Estimates, from a fitted model

Columns: ML-estimated volume per atom [Å³]; ML-estimated hardness H [HV]; ML-estimated bulk modulus K [GPa]
K2VMnF7 | 14.72 325 55
FePr3 | 28.5 152 35
Rb₂PbGe₃O₉ | 15.40 455 72
Rb₄Li₂Ga₂GeSe₈ | 29.2 173 21
Na₂YBrO₂ | 17.35 200 53
Ag₃BrF₈ | 15.36 96 28
CsCuF₃ [I4/mcm, #140] | 16.91 222 31
Cr₃Fe₇HO₁₃ | 10.35 728 160